Sr$_{0.5}$Ca$_{0.5}$SnO$_{3}$/Sr$_{0.5}$Pb$_{0.5}$Hf$_{0.75}$Ti$_{0.25}$O$_{3}$ heterojunction, coherently strained to (001)-oriented SrHfO$_{3}$ / an ML model of a dielectric-dependent hybrid + SOC (remark: this method failed a lab check) / conduction band step from Sr$_{0.5}$Ca$_{0.5}$SnO$_{3}$ to Sr$_{0.5}$Pb$_{0.5}$Hf$_{0.75}$Ti$_{0.25}$O$_{3}$: 0.77 eV
SrZrO$_{3}$/Ba$_{0.5}$Pb$_{0.5}$TiO$_{3}$ heterojunction, coherently strained to (001)-oriented BaTiO$_{3}$ / an ML model of a dielectric-dependent hybrid + SOC (remark: this method failed a lab check) / conduction band step from SrZrO$_{3}$ to Ba$_{0.5}$Pb$_{0.5}$TiO$_{3}$: -1.93 eV
PbHf$_{0.25}$Ge$_{0.75}$O$_{3}$/YSc$_{0.5}$In$_{0.5}$O$_{3}$ heterojunction, coherently strained to (001)-oriented Ba$_{0.5}$Pb$_{0.5}$TiO$_{3}$ / an ML model of a dielectric-dependent hybrid + SOC (remark: this method failed a lab check) / conduction band step from PbHf$_{0.25}$Ge$_{0.75}$O$_{3}$ to YSc$_{0.5}$In$_{0.5}$O$_{3}$: 2.65 eV
NaNbO$_{3}$/Ba$_{0.5}$Sr$_{0.5}$TiO$_{3}$ heterojunction, coherently strained to (001)-oriented Ba$_{0.5}$Pb$_{0.5}$GeO$_{3}$ / an ML model of a dielectric-dependent hybrid + SOC (remark: this method failed a lab check) / conduction band step from NaNbO$_{3}$ to Ba$_{0.5}$Sr$_{0.5}$TiO$_{3}$: 0.22 eV
β-(In$_{0.25}$Ga$_{0.75}$)$_{2}$O$_{3}$/β-(In$_{0.125}$Ga$_{0.875}$)$_{2}$O$_{3}$ heterojunction, coherently strained to (001)-oriented β-Al$_{0.25}$Ga$_{1.75}$O$_{3}$ / an ML model of a dielectric-dependent hybrid + SOC (remark: this method failed a lab check) / conduction band step from β-In$_{0.5}$Ga$_{1.5}$O$_{3}$ to β-In$_{0.25}$Ga$_{1.75}$O$_{3}$: 0.19 eV
Ba0.5Sr0.5Hf0.25Sn0.75O3/PbTiO3 on K0.5Ag0.5NbO3(001) / an ML model of a dielectric-dependent hybrid + SOC (remark: this method failed a lab check) / conduction band step from Ba$_{0.5}$Sr$_{0.5}$Hf$_{0.25}$Sn$_{0.75}$O$_{3}$ to PbTiO$_{3}$: -1.18 eV
Ba$_{0.5}$Sr$_{0.5}$TiO$_{3}$/NaTa$_{0.25}$Nb$_{0.75}$O$_{3}$ heterojunction, coherently strained to (001)-oriented LSAT / an ML model of a dielectric-dependent hybrid + SOC (remark: this method failed a lab check) / conduction band step from Ba$_{0.5}$Sr$_{0.5}$TiO$_{3}$ to NaTa$_{0.25}$Nb$_{0.75}$O$_{3}$: -0.18 eV
NaTaO$_{3}$/La$_{0.5}$Y$_{0.5}$ScO$_{3}$ heterojunction, coherently strained to (001)-oriented YInO$_{3}$ / an ML model of a dielectric-dependent hybrid + SOC (remark: this method failed a lab check) / conduction band step from NaTaO$_{3}$ to La$_{0.5}$Y$_{0.5}$ScO$_{3}$: 2.22 eV
KTa$_{0.5}$Sb$_{0.5}$O$_{3}$/KNbO$_{3}$ heterojunction, coherently strained to (001)-oriented BaSnO$_{3}$ / an ML model of a dielectric-dependent hybrid + SOC (remark: this method failed a lab check) / conduction band step from KTa$_{0.5}$Sb$_{0.5}$O$_{3}$ to KNbO$_{3}$: -1.26 eV
β-Ga$_{2}$O$_{3}$/β-(Al$_{0.625}$Ga$_{0.375}$)$_{2}$O$_{3}$ heterojunction, coherently strained to (001)-oriented β-Al$_{0.75}$Ga$_{1.25}$O$_{3}$ / an ML model of a dielectric-dependent hybrid + SOC (remark: this method failed a lab check) / conduction band step from β-Ga$_{2}$O$_{3}$ to β-Al$_{1.25}$Ga$_{0.75}$O$_{3}$: 1.18 eV
LaScO$_{3}$/NaTaO$_{3}$ heterojunction, coherently strained to (001)-oriented K$_{0.5}$Na$_{0.5}$Ta$_{0.25}$Nb$_{0.75}$O$_{3}$ / an ML model of a dielectric-dependent hybrid + SOC (remark: this method failed a lab check) / conduction band step from LaScO$_{3}$ to NaTaO$_{3}$: -2.24 eV
PbSn$_{0.5}$Ti$_{0.5}$O$_{3}$/PbZr$_{0.25}$Ti$_{0.75}$O$_{3}$ heterojunction, coherently strained to (001)-oriented YInO$_{3}$ / an ML model of a dielectric-dependent hybrid + SOC (remark: this method failed a lab check) / conduction band step from PbSn$_{0.5}$Ti$_{0.5}$O$_{3}$ to PbZr$_{0.25}$Ti$_{0.75}$O$_{3}$: -0.47 eV
β-Al$_{0.25}$In$_{0.25}$Ga$_{1.5}$O$_{3}$/β-(Al$_{0.25}$Ga$_{0.75}$)$_{2}$O$_{3}$ heterojunction, coherently strained to (010)-oriented β-Al$_{1.5}$In$_{0.25}$Ga$_{0.25}$O$_{3}$ / an ML model of a dielectric-dependent hybrid + SOC (remark: this method failed a lab check) / conduction band step from β-Al$_{0.25}$In$_{0.25}$Ga$_{1.5}$O$_{3}$ to β-Al$_{0.5}$Ga$_{1.5}$O$_{3}$: 0.55 eV
SrTi0.75Ge0.25O3/Ba0.5Pb0.5HfO3 on K0.5Ag0.5NbO3(001) / an ML model of a dielectric-dependent hybrid + SOC (remark: this method failed a lab check) / conduction band step from SrTi$_{0.75}$Ge$_{0.25}$O$_{3}$ to Ba$_{0.5}$Pb$_{0.5}$HfO$_{3}$: 0.77 eV
PbZrO$_{3}$/LaLuO$_{3}$ heterojunction, coherently strained to (001)-oriented PrScO$_{3}$ / an ML model of a dielectric-dependent hybrid + SOC (remark: this method failed a lab check) / conduction band step from PbZrO$_{3}$ to LaLuO$_{3}$: 3.01 eV
KTa$_{0.5}$Sb$_{0.5}$O$_{3}$/KTaO$_{3}$ heterojunction, coherently strained to (001)-oriented KTa$_{0.5}$Sb$_{0.5}$O$_{3}$ / an ML model of a dielectric-dependent hybrid + SOC (remark: this method failed a lab check) / conduction band step from KTa$_{0.5}$Sb$_{0.5}$O$_{3}$ to KTaO$_{3}$: -0.99 eV